# A fitted model's guesses for possibly hypothetical materials (not calculations)

When tetragonal ZnTaGe (P4/nmm) is calculated with ML-DFT-r2SCAN, the ΔEf is -0.1 eV/atom.

We ran ML-r²SCAN with HSE06 band edges on YIn3 on a H-terminated diamond(001) substrate (remark: this method failed a lab check) and found that its n-SBH is 4.6 eV.

We ran ML-DFT-r2SCAN on Ba2YPt4Ga3 (P-4m2) and found that its ħω_p is 3.5 eV.

We ran ML-r²SCAN with hybrid band edges on the germanium/a-Hf0.9La0.1O1.95 interface (remark: a learned potential made the glass; this method failed a lab check) and found that its conduction band offset ΔEc (positive if lower in Ge) is 2.7 eV.

We ran ML-r²SCAN+rVV10 with HSE06 band edges on Fm-3m Mg2Si(110) on Ia-3 La2O3(110) and found that its valence band offset ΔEv (positive if lower in La2O3) is 3.6 eV.

When MnSi8P10Ru (Pm) (at 300 K) is calculated with ML-DFT-r2SCAN, the lattice thermal conductivity without isotope scattering is 20 W/(m K).

We ran ML-DFT-r2SCAN on orthorhombic Sm2Y2Pd4O13 (Amm2) (remark: 4f levels left out) and found that its predicted band gap is 0.0 eV.

We ran ML-r²SCAN+rVV10 on orthorhombic Cs3Co7C42 (Fmmm) and found that its shear elastic modulus is 66 GPa.

We ran an ML model of the study of adsorption in HSE06+D4 (starting from r²SCAN's structures) on a (112)-oriented surface of tetragonal ZrFeGeAs (P4/nmm) and found that its energy of adsorption of OH from the D4-corrected HSE06 hybrid functional is -1.5 eV.

We ran ML-r²SCAN+rVV10 on monoclinic C7H8FNO2S (P21/c) and found that its hole mass is 9 m₀.

When orthorhombic Sc3Ru2Cu (Cmmm) is calculated with ML-DFT-r2SCAN, the ħω_p is 4.6 eV.

We ran ML-DFT-r2SCAN on rhombohedral Sc4Ni2RhGa (R-3m) and found that its predicted band gap is 0.0 eV.

We ran ML-RPBE on a (103)-oriented surface of tetragonal PrCo2Si2 (I4/mmm) and found that its DFT (RPBE) adsorption energy for O* is -1.3 eV.

When tetragonal Ca3Mg2Fe3O12 (I41/acd) is calculated with ML-r²SCAN+U, the shear elastic modulus is 61 GPa.

We ran ML-r²SCAN+rVV10 on tetragonal Sr4ZnHgTe2S3 (P-4m2) and found that its electron effective mass is 0.3 m₀.

When triclinic CsGa(PO4)F (P-1) is calculated with ML-DFT-r2SCAN, the hole mass is 12 m₀.

We ran ML-r²SCAN+rVV10 with HSE06 band edges on P63/mmc C(0001) on R-3 MgPdF6(01-12) (remark: this method failed a lab check) and found that its n-SBH is 0.7 eV.

When Zn on the Mg site in monoclinic Mg3TeS2 (Cc) is calculated with ML-DFT-HSE06 (remark: further charges may be stable), the (0/−1) acceptor level above the valence band is 3.6 eV.

When cadmium(0001) on a strontium hafnate (001) (orthorhombic perovskite structure) substrate is calculated with ML-r²SCAN+rVV10 (remark: this method failed a lab check), the interfacial work of separation is 0.7 J/m^2.

We ran ML-DFT-r2SCAN on tetragonal MgRuNiIn (I-4) and found that its ΔEf is -0.1 eV/atom.

When amorphous Si19.2Sr11.3Zr7.2O58.5N3.7 is calculated with ML-r²SCAN with HSE06's shift (remark: a learned potential made the glass; this method failed a lab check), the predicted optical band gap (Tauc) is 5.1 eV.

We ran ML-DFT-r2SCAN on tetragonal KCu4S3 (P4/mmm) and found that its compression modulus is 54 GPa.

We ran ML-r²SCAN+D3 on amorphous silicon-antimony-selenium (9 at.% Si, 27 at.% Sb and 64 at.% Se) (remark: a learned potential made the glass) and found that its predicted Eg (without band tails) is 1.6 eV.

We ran ML-r²SCAN+rVV10 on orthorhombic Tl2C2O4 (Pbam) and found that its ΔEf is -1.1 eV/atom.